Estimates for ideal, clean interfaces

Formula & Theory & Remark & Work of separation W$_{sep}$ [J/m^2] \\
\hline
ZrMo$_2$ (111)/SiC (110) (F$\bar{4}$3m) interface & ML-estimated r2SCAN+rVV10 & this method failed a lab check: work of separation & 4.02 \\
Li (110) in contact with NaF (110) (rock salt structure) & ML-estimated r2SCAN+rVV10 & this method failed a lab check: a work of adhesion's change between two substrates & 0.81 \\
KH (100)/cubic ZnS (100) interface & ML-estimated r2SCAN+rVV10 & - & 0.88 \\
Ba$_2$PCl (10$\bar{1}$4)/TbNiSb (110) interface & ML-estimated r2SCAN+rVV10 & - & 1.05 \\
AlSb (111)A/BaO$_2$ (110) interface & ML-estimated r2SCAN+rVV10 & - & 0.88 \\
NdMg$_2$ (110)/BeS (110) interface & ML-estimated r2SCAN+rVV10 & this method failed a lab check: work of separation & 1.09 \\
Ce(111) on Mo-ended MoB2(0001) (rhombohedral MoB2 structure) & ML-estimated r2SCAN+rVV10 & this method has passed no lab check, and failed one on pairs that react & 3.36 \\
Pb (100)/ScPd$_3$ (100) interface & ML-estimated r2SCAN+rVV10 & - & 2.35 \\
TlF (100)/ZnO (10$\bar{1}$0) interface & ML-estimated r2SCAN+rVV10 & - & 0.58 \\
NiSi$_2$ (111)/BaBr$_2$ (101) interface & ML-estimated r2SCAN+rVV10 & this method failed a lab check: work of separation & 0.38 \\
Pr (0001)/CaMg$_2$Bi$_2$ (0001) interface & ML-estimated r2SCAN+rVV10 & this method failed a lab check: work of separation & 1.47 \\
YIr$_2$ (110)/LaZn (110) interface & ML-estimated r2SCAN+rVV10 & - & 3.64 \\